Estimates for ideal, clean interfaces

* Cmcm VB(111)/P6/mmm AlB<sub>2</sub>(0001) stack: estimated r2SCAN+rVV10 work of separation (WoS) 4.2 J m-2
* C2/c Ta6S(001) on P42/n Nb3Si(110): estimated r2SCAN+rVV10 work of separation (WoS) 5.4 J m-2
* P6<sub>3</sub>/mcm Hf<sub>5</sub>Ge<sub>3</sub>(0001)/P-3m1 SrMg<sub>2</sub>As<sub>2</sub>(0001) stack: estimated r2SCAN+rVV10 (remark: this method failed a lab check: work of separation) work of separation (WoS) 2.2 J m-2
* R-3m NaLuS<sub>2</sub>(0001)/P6<sub>3</sub>/mmc CuScO<sub>2</sub>(10-10) stack: estimated r2SCAN+rVV10 work of separation (WoS) 0.5 J m-2
* Pm-3m Ni3Ge(111) on Pm-3m YPt3(111): estimated r2SCAN+rVV10 work of separation (WoS) 3.4 J m-2
* Pm-3n Nb<sub>3</sub>Au(100)/I4/mcm W<sub>2</sub>B(101) stack: estimated r2SCAN+rVV10 work of separation (WoS) 5.2 J m-2
* R-3m RbHoO<sub>2</sub>(10-14)/Ibam Ba<sub>2</sub>ZnSb<sub>2</sub>(110) stack: estimated r2SCAN+rVV10 work of separation (WoS) 0.6 J m-2
* P-31m Ta<sub>2</sub>N(11-2-1)/Pm-3m ThTe(111) stack: estimated r2SCAN+rVV10 work of separation (WoS) 2.3 J m-2
* Fd-3m TiW(110) [bcc (110)]/Fd-3m YPt<sub>2</sub>(110) stack: estimated r2SCAN+rVV10 work of separation (WoS) 4.3 J m-2
* Fm-3m Au(110)/P-3m1 Nd<sub>2</sub>O<sub>2</sub>Se(0001) stack: estimated r2SCAN+rVV10 (remark: this method failed a lab check: work of separation) work of separation (WoS) 1 J m-2
* P4/mmm NbRu(111) on P63/mmc Dy(10-10): estimated r2SCAN+rVV10 work of separation (WoS) 3.8 J m-2
* Cmcm YGe(111)/Pm-3m CuAu<sub>3</sub>(100) stack: estimated r2SCAN+rVV10 work of separation (WoS) 2.5 J m-2